CsRbVSe3 (C2/m) was studied in ML-r2SCAN+rVV10, where its hole effective mass m_p* equals 6.9 m_0.